crystal  method  remark  result
PbSn0.5Ti0.5O3/BiScO3 heterojunction, (001) orientation, at the in-plane lattice constant of CaZrO3  an ML model of a dielectric-dependent hybrid + SOC  this method failed a lab check  E_v(PbSn0.5Ti0.5O3) - E_v(BiScO3) -0.03 eV
β-Al0.25Ga1.75O3/β-Ga2O3 on β-Al0.25In0.25Ga1.5O3(010)  an ML model of a dielectric-dependent hybrid + SOC  this method failed a lab check  E_v(β-Al0.25Ga1.75O3) - E_v(β-Ga2O3) 0.03 eV
β-AlGaO3/β-AlIn0.5Ga0.5O3 on β-Al0.75Ga1.25O3(010)  an ML model of a dielectric-dependent hybrid + SOC  this method failed a lab check  E_v(β-AlGaO3) - E_v(β-AlIn0.5Ga0.5O3) -0.02 eV
Y0.5Bi0.5ScO3/NaNbO3 heterojunction, (001) orientation, at the in-plane lattice constant of SrTiO3  an ML model of a dielectric-dependent hybrid + SOC  this method failed a lab check  E_v(Y0.5Bi0.5ScO3) - E_v(NaNbO3) 1.08 eV